## Sc2Ta3VB4N3 (Pm)
ML-PBEsol results
density: 10 g/cm3